A fitted model's guesses (not simulated directly):

With ML-r²SCAN+rVV10, we obtain for zirconium nitride (100) on top of AlB2-type yttrium disilicide (11$\bar{2}$0) a work function of the film minus that of the substrate of -1.67 eV. With ML-r²SCAN+rVV10, we obtain for PtSn$_{2}$(111) on top of cubic tantalum nitride (100) a work function of the film minus that of the substrate of 1.19 eV. With ML-r²SCAN+rVV10, we obtain for P-6m2 MoC(10-10) on P63/mcm Hf5Si3(10-11) a work function of the film minus that of the substrate of 1.81 eV. Calculations on tetragonal molybdenum dioxide (001) on top of Co$_{2}$FeAl(110) with ML-r²SCAN+rVV10 yield a work function of the film minus that of the substrate of -0.46 eV. Calculations on P42/mnm IrO2(110) on Pnma SrNbO3(010) with ML-r²SCAN+rVV10 yield a work function of the film minus that of the substrate of 3.53 eV. With ML-r²SCAN+rVV10, we obtain for I4/mcm Mo2B(001) on Fm-3m PtIn2(110) a work function of the film minus that of the substrate of 0.48 eV. With ML-r²SCAN+rVV10, we obtain for vanadium nitride (100) on top of NdCd(111) a work function of the film minus that of the substrate of 0.99 eV. With ML-r²SCAN+rVV10, we obtain for R32 Ni3S2(10-11) on Fm-3m Ag(111), fit 2 a work function of the film minus that of the substrate of 0.16 eV. With ML-r²SCAN+rVV10, we obtain for NbIr$_{3}$(111) on top of YCu$_{5}$(10$\bar{1}$0) a work function of the film minus that of the substrate of 1.54 eV. With ML-r²SCAN+rVV10, we obtain for platinum(111) on top of iron monostannide (0001) a work function of the film minus that of the substrate of 1.22 eV. With ML-r²SCAN+rVV10, we obtain for Ti$_{3}$B$_{4}$(001) on top of bcc tungsten(110) a work function of the film minus that of the substrate of -1.10 eV. With ML-r²SCAN+rVV10, we obtain for P63/mmc AlTi4N3(0001) on Pnma PtGe(001), fit 3 a work function of the film minus that of the substrate of 0.15 eV. Calculations on silver(111) on top of scandium dodecaboride (110) with ML-r²SCAN+rVV10 yield a work function of the film minus that of the substrate of -0.56 eV. With ML-r²SCAN+rVV10, we obtain for P63/mmc Pt2Si3(0001) on Cmcm Pd3S(001) a work function of the film minus that of the substrate of -0.27 eV. Calculations on Fd-3m Bi2Ru2O7(100) on Pm-3m PdCu3(111), fit 2 with ML-r²SCAN+rVV10 yield a work function of the film minus that of the substrate of -0.67 eV. With ML-r²SCAN+rVV10, we obtain for P63/mmc NiAs(10-10) on Cmcm ZrSi(001) a work function of the film minus that of the substrate of 1.44 eV. With ML-r²SCAN+rVV10, we obtain for pentatungsten trisilicide (100) on top of tantalum hemicarbide (0001) a work function of the film minus that of the substrate of -0.56 eV. Calculations on Fm-3m Al(100) on Pnma NiSi(001) with ML-r²SCAN+rVV10 yield a work function of the film minus that of the substrate of -0.23 eV. Calculations on copper(111) on top of SrPd$_{5}$(10$\bar{1}$0) with ML-r²SCAN+rVV10 yield a work function of the film minus that of the substrate of -0.49 eV. Calculations on scandium monosulfide (100) on top of CuAu(101) with ML-r²SCAN+rVV10 yield a work function of the film minus that of the substrate of -2.30 eV. Calculations on P63/mmc Sr(0001) on P-6m2 WC(10-10) with ML-r²SCAN+rVV10 yield a work function of the film minus that of the substrate of -2.71 eV. With ML-r²SCAN+rVV10, we obtain for trinickel phosphide (110) on top of lanthanum dihydride (111) a work function of the film minus that of the substrate of 2.25 eV. With ML-r²SCAN+rVV10, we obtain for SrNb$_{4}$O$_{6}$(001) on top of Hf$_{5}$Te$_{4}$(110) a work function of the film minus that of the substrate of -0.55 eV. Calculations on P63/mcm Hf5Si3(0001) on Pnma SrRuO3(101) with ML-r²SCAN+rVV10 yield a work function of the film minus that of the substrate of -1.39 eV. With ML-r²SCAN+rVV10, we obtain for Zr$_{3}$Al$_{3}$C$_{5}$(0001) on top of ZrW$_{2}$(110), lattice match 2 a work function of the film minus that of the substrate of -1.08 eV. With ML-r²SCAN+rVV10, we obtain for Fm-3m HfC(100) on Pnma Cr3C(010), fit 3 a work function of the film minus that of the substrate of -0.43 eV. With ML-r²SCAN+rVV10, we obtain for YIr$_{2}$(111) on top of Ti$_{2}$GaC(0001) a work function of the film minus that of the substrate of -1.09 eV. Calculations on I4/mcm Mo2B(001) on P-6m2 MoP(10-11) with ML-r²SCAN+rVV10 yield a work function of the film minus that of the substrate of 0.58 eV. Calculations on sodium(111) on top of dimolybdenum boride (101), lattice match 3 with ML-r²SCAN+rVV10 yield a work function of the film minus that of the substrate of -1.55 eV. Calculations on cobalt distannide (110) on top of Sb$_{2}$Te(0001) with ML-r²SCAN+rVV10 yield a work function of the film minus that of the substrate of 0.15 eV. Calculations on palladium monosilicide (111) on top of copper(100), lattice match 4 with ML-r²SCAN+rVV10 yield a work function of the film minus that of the substrate of 0.14 eV. Calculations on dinickel silicide (101) on top of copper(111), lattice match 2 with ML-r²SCAN+rVV10 yield a work function of the film minus that of the substrate of 0.07 eV.